Surrogate-model predictions

{"formula": "In0.5Ga0.5As, with In and Ga in alternate (001) planes (the real alloy is mostly random)", "case": "one Fe atom in place of a host In atom immediately neighbouring the Cu_In substitutional defect", "xc": "ML-predicted HSE06", "pair binding energy (Cu_In(-1) + Fe_In(0) → Cu_In–Fe_In(-1)) [eV]": 0.12}
{"formula": "cubic CaF2", "case": "F vacancy paired with an extra, interstitial Cl atom", "xc": "surrogate HSE06", "neutral-state association energy [eV]": 4.88}
{"formula": "monoclinic Ga2O3", "case": "Sn substituting for Ga in the first coordination shell of W occupying one Ga site", "xc": "surrogate HSE06", "remark": "shallow levels aren't counted", "thermodynamic +4/+3 level above the valence band [eV]": 1.47}
{"formula": "zinc-blende GaSb", "case": "B in place of one Ga atom paired with substitutional Mo on the Ga sublattice", "xc": "ML-predicted HSE06", "remark": "shallow levels aren't counted", "ε(+1/0) above the valence band maximum [eV]": 0.35}
{"formula": "bulk hexagonal BN", "case": "F atom at an interstitial site beside a N_B substitution", "xc": "ML-estimated HSE06", "equilibrium binding energy at the conduction band's bottom [eV]": 0.72}
{"formula": "rutile TiO2", "case": "selenium substituting for oxygen next to an extra, interstitial sodium atom", "xc": "surrogate HSE06", "remark": "shallow levels aren't counted", "charge transition level (+3/+1) below the conduction band minimum [eV]": 2.19}
{"formula": "monoclinic ZrO2", "case": "Ba on Zr's site next to Ge on Zr's site", "xc": "ML-predicted HSE06", "binding energy (positive if they attract) (between neutral defects) [eV]": 1.46}
{"formula": "wurtzite ZnO", "sg": "P63mc", "case": "complex of a Mg_Zn substitution and nitrogen on the oxygen site", "xc": "estimated HSE06", "remark": "shallow levels aren't counted", "0/-1 ionization level above the VBM [eV]": 1.56}
{"formula": "SiGe, ordered as zinc blende (the real alloy is random)", "case": "Re at a Si site next to an extra, interstitial Na atom", "xc": "estimated HSE06", "neutral-state association energy [eV]": 0.72}
{"formula": "α-Al2O3", "case": "Sb on Al's site next to interstitial H", "xc": "ML-HSE06", "binding energy (positive if they attract) (Fermi level at the conduction band's bottom) [eV]": -0.04}
{"formula": "WSe2", "sg": "P63/mmc", "case": "P_i^0, bulk 2H", "xc": "estimated HSE06", "migration barrier [eV]": 0.89}
{"formula": "rutile SnO2", "case": "nearest-neighbor pair of an extra, interstitial nitrogen atom and a strontium atom occupying a tin site", "xc": "surrogate HSE06", "complex binding energy with E_F at the valence band's top [eV]": 1.04}
{"formula": "ZnSe", "case": "Pd(i) in the +1 charge state, zinc-blende", "xc": "ML-estimated HSE06", "migration barrier [eV]": 0.28}
{"formula": "monoclinic HfO2", "case": "titanium substituting for hafnium next to a hafnium interstitial", "xc": "ML-predicted HSE06", "fixed-charge binding energy (q = -2) [eV]": 1.17}
{"formula": "2H-WS2", "case": "1NN complex of the Al_W substitutional defect with a single Al atom replacing W", "xc": "ML-HSE06", "defect-pair binding energy for Al_W(-1) + Al_W(-1) → Al_W–Al_W(-2) [eV]": -0.31}
{"formula": "germanium", "case": "Bi at a site normally held by Ge and an interstitial Li atom on neighbouring sites", "xc": "ML-predicted HSE06", "binding energy of the pair in charge state +2 [eV]": -0.28}
{"formula": "GaAs", "sg": "F-43m", "case": "vacancy-assisted C on As sites (with V_As) in the -2 charge state, zinc-blende", "xc": "ML-predicted HSE06", "diffusion barrier [eV]": 2.59}
{"formula": "Hf0.5Zr0.5O2 in hafnia's polar orthorhombic form, with Hf and Zr in alternate (001) planes", "case": "single Hf interstitial and Sb substituting for Zr side by side", "xc": "ML-estimated HSE06", "binding energy (positive if they attract) (Sb_Zr(-1) + Hf_i(+3) → Sb_Zr–Hf_i(+2)) [eV]": 1.43}
{"formula": "4H-SiC", "case": "complex of Bi at a C site and N in place of one C atom", "xc": "ML-estimated HSE06", "binding energy for Bi_C(-1) + N_C(+1) → Bi_C–N_C(0) [eV]": 0.81}
{"formula": "zinc-blende InP", "case": "nearest-neighbour pair of the Ti-on-In substitution and the Sc-on-In substitution", "xc": "ML-predicted HSE06", "complex binding energy with E_F at the valence band's top [eV]": 0.01}
{"formula": "silicon", "case": "Mn_i-Mn_i pair", "xc": "ML-estimated HSE06", "binding energy (positive if they attract) (Mn_i(0) + Mn_i(+1) → Mn_i–Mn_i(+1)) [eV]": 1.04}
{"formula": "A-La2O3", "case": "vacant La site and substitutional Ag on the La site on neighbouring sites", "xc": "ML-predicted HSE06", "energy released by the reaction Ag_La(-1) + v_La(-1) → Ag_La–v_La(-2) [eV]": 0.75}
{"formula": "YOF", "sg": "R-3m", "case": "interstitial Sb diffusion, rhombohedral, charge +5", "xc": "estimated r2SCAN", "migration barrier [eV]": 2.9}
{"formula": "α-quartz GeO2", "sg": "P3121", "case": "first-neighbour pair formed by C substituting for Ge and In substituting for Ge", "xc": "ML-predicted HSE06", "energy released by the reaction C_Ge(+1) + In_Ge(0) → C_Ge–In_Ge(+1) [eV]": 1.11}
{"formula": "orthorhombic Si2N2O", "case": "complex of copper replacing a silicon atom and a phosphorus atom occupying a silicon site", "xc": "ML-HSE06", "remark": "shallow levels aren't counted", "energy of the 0/-1 transition above the valence band top [eV]": 1.92}
{"formula": "wurtzite GaN", "sg": "P63mc", "case": "substitutional Ba on the Ga sublattice paired with interstitial H", "xc": "ML-predicted HSE06", "charge-conserving binding energy for Ba_Ga(-1) + H_i(+1) → Ba_Ga–H_i(0) [eV]": 1.51}
{"formula": "c-In2O3", "case": "Ca on In's site next to F on O's site", "xc": "ML-estimated HSE06", "binding energy of the neutral pair [eV]": 2.72}
{"formula": "C", "sg": "Fd-3m", "case": "Ge on C's site next to vanadium (V, which isn't a vacancy) on C's site", "xc": "estimated HSE06", "remark": "shallow levels aren't counted", "E(+/0) - E_VBM [eV]": 2.66}
{"formula": "NiSi2", "sg": "Fm-3m", "case": "S_Ni-V_Ni pair, fluorite-type", "xc": "ML-predicted r2SCAN", "rate-limiting migration barrier [eV]": 2.78}
{"formula": "β-Si3N4", "case": "interstitial Li adjacent to a single C atom replacing N", "xc": "ML-HSE06", "energy gain upon C_N(0) + Li_i(+1) → C_N–Li_i(+1) [eV]": 0.07}
{"formula": "2H-MoS2", "case": "B on the Mo sublattice and one C atom in place of a host Mo atom on neighbouring sites", "xc": "ML-estimated HSE06", "remark": "shallow levels aren't counted", "transition level for -1/-2 relative to the VBM [eV]": 0.69}